Approximate values: calculated results with some random noise added.

Entry for migration of the Nb_Rh–V_Rh pair in Rh (Fm3̄m, fcc): approximate r2SCAN meta-GGA solute-vacancy binding energy (positive = attractive) = 0.0 eV.
The approximate HSE06 hybrid DFT energy with respect to the main interfacial site when substituting for gallium in the fourth atomic layer of GaSb for Be in place of Ga at the interface of InAs on GaSb(001) (1.33×10¹⁴ per cm²) is about 0.05 eV.
Checked the approximate HSE06 hybrid DFT trap level Et − Ev (0/-) for C at the N position adjacent to Be at the B position in BN (F4̄3m) and got 1.79 eV.
For In₀.₅Al₀.₅P on (001) In₀.₅Ga₀.₅P with Bi substitution for P at the interface (0.78×10¹⁴ cm⁻²), we find the approximate r2SCAN meta-GGA change in band lineup (In₀.₅Al₀.₅P minus In₀.₅Ga₀.₅P) to be -0.01 eV.
For reference, the approximate r2SCAN meta-GGA migration energy barrier along the [0 1 0] direction for Pt migration by the interstitial mechanism in YF3 (Pnma, orthorhombic, charge +2) is 1.98 eV.
The short answer is that the approximate HSE06 hybrid DFT metastable trap depth Ec − Et (0/-) for Ti on Si's site next to interstitial H in 4H-SiC (P63mc) is 1.71 eV.
For a system consisting of the interface between TiNi₃ and Ge(111) (remark: this method failed its lab check), the approximate r2SCAN with HSE06 band edges n-type Schottky barrier is 1.2 eV.
For a system consisting of Al on Y's site next to interstitial O in cubic Y2O3 (Ia-3), the approximate HSE06 hybrid DFT binding energy of the complex for Al_Y⁰ + Oᵢ²⁻ ⇌ (Al_Y–Oᵢ)²⁻ (positive = bound) is 0.37 eV.
The approximate r2SCAN meta-GGA prediction for the free energy of solute segregation to grain boundaries of a solid solution of selenium in copper at a temperature of 800 K is -0.80 eV.
The metastable trap level Et − Ev (-/2-) obtained with approximate r2SCAN meta-GGA for Cu at an interstitial site adjacent to Al at the Si position in α-quartz SiO₂ (remark: the host may rearrange around Al_Si–Cu_i(-2)) is about 5.64 eV.
As for a Σ = 5 (210) boundary in iridium containing silicon in interstitial void 1, the GB segregation energy E_seg per defect with approximate r2SCAN (Ansatz, relaxing) comes out at -1.65 eV.
In approximate r2SCAN meta-GGA, the strongest segregation energy associated with a solid solution of iodine in palladium at a temperature of 600 K is about -1.1 eV.
Our approximate r2SCAN meta-GGA estimate of the highest saddle-point energy for solute jumps for Cu migration by the vacancy mechanism in Ag (Fm-3m, fcc, on Ag's site, paired with a vacancy of Ag) is about 0.5 eV.
